{"compound": "CrSb4O9", "space_group": "P2/c", "method": "ML-r2SCAN, quasi-harmonic to first order", "mean linear thermal expansion coefficient at 300 K from r2SCAN [ppm/°C]": 7.9}
{"compound": "Zn₀.₄₃₇₅Cd₀.₅₆₂₅Se/InP interface grown on Zn₀.₆₂₅Cd₀.₃₇₅Se(001)", "method": "ML-HSE06+SOC", "remark": "this method failed a lab check", "conduction band lineup (second layer measured from the first layer) [eV]": 0.11}
{"compound": "orthorhombic PTeCl₉", "space_group": "Ima2", "method": "ML-HSE06", "high-frequency dielectric constant": 3.36}
{"compound": "Ho40Ga3Ir21", "space_group": "P63/mcm", "method": "ML-r²SCAN", "average linear thermal expansion coefficient at 300 K [ppm/°C]": 10.3}
{"compound": "orthorhombic Fe₂GaV₁₂Mn₁₅", "space_group": "Pmmm", "method": "ML-r²SCAN", "E_f [eV per atom]": -0.17}
{"compound": "monoclinic Sn₂CaSr₃O₉", "space_group": "P2₁/c", "system": "(110) facet", "method": "ML-r²SCAN", "IP [eV]": 4.59}
{"compound": "Ti2Rh3Cu", "space_group": "P-3m1", "method": "ML-r²SCAN", "shear modulus [GPa]": 70}
{"compound": "trigonal Li₁₄H₄O₉", "space_group": "P3̄1m", "system": "(101̄1) facet", "method": "ML-r²SCAN", "IP [eV]": 4.04}